Machine-learning estimates, not calculations

| compound | theory | work of separation [J/m²] |
|---|---|---|
| TiSi2(111) [Fddd] covered by Ti2AlN(0001) | ML-r²SCAN+rVV10 | 3.94 |